Properties predicted by machine learning for possibly hypothetical materials (not first-principles results):

At the ML-r2SCAN+U level, tetragonal Ba2CuUO6 (space group I4/m) shows a B/G of 2.46. At the ML-r²SCAN level, monoclinic CsBrH2SO3 (space group P21/c) shows a Debye temperature from the mean phonon frequency of 1233 K.